Estimates, from a fitted model

# ML-estimated band gap [electron volts]; ML-estimated heat conductivity [W m⁻¹ K⁻¹]; ML-estimated shear modulus [GPa]
Ag₂MgGeSeS₃ (Cm, #8): 2.39, 0.48, 16.8
KScCl₄O₁₂: 6.57, 1.6, 11.2
Y₅Ca₂Si₄PO₂₀: 6.89, 2.7, 68
CoDy₆CO₁₁: 2.92, 2.1, 64
Na0.25Rb0.75PPdS4: 1.95, 1.4, 8.9
KF₀.₂Br₀.₈: 7.33, 2.2, 8.9
Pnma P2SeS2: 2.59, 2.3, 10.8
Ag1.2Gd0.8CrF5: 3.10, 1.1, 22.4
K3Ga6ClO10: 4.70, 2.8, 28.7
KYGeSe4: 2.24, 1.1, 13.1
BGe2Sb6N9Br14: 2.34, 0.8, 7.2
Tl₀.₁Cs₀.₉AuBr₃: 1.44, 0.49, 6.9
P-1 IBr3: 1.78, 0.77, 5.4
Ga₂SrGe₂Se₈: 2.21, 0.68, 17.8
MgPr₂SiO₆: 5.65, 4.0, 92
Cs2SeI2Cl4: 2.03, 0.48, 6.5
Fe₁.₀₂Cr₀.₉₈O₃ (R-3c, #167): 1.73, 10, 95
MgLi₂Ge₃Se₈: 2.15, 1.2, 15.4
Al₄SnCa₄Se₁₂ (P-42₁c, #114): 2.55, 0.8, 17.7
P21/c Cu2SbH4Zr0.7Hf0.3S3N: 1.47, 1.3, 20.7
BiSeBr₀.₀₃I₀.₉₇: 1.31, 0.64, 11.2
AlP₀.₈₉Sb₀.₁₁: 1.98, 19, 45.4
Ba₂CoTa₀.₉₅Nb₀.₀₅O₆: 2.07, 3.0, 92
La₂S₂Se: 2.64, 2.0, 31.1
Ce₀.₈Gd₀.₂O₂: 3.14, 6.9, 80
Cs₃Cu₈Te₆: 1.19, 2.1, 14.4
NbKSi₃O₉: 4.78, 2.4, 42.7
KVAg₂S₄: 1.61, 0.61, 11.1
ScSb₂NO₅: 3.22, 2.5, 26.3
WV₃RbSe₁₆: 0.97, 0.80, 11.0
SWBr₃Cl: 1.95, 1.0, 7.0
Hf₀.₉₅Y₀.₀₅O₂: 5.89, 5.0, 99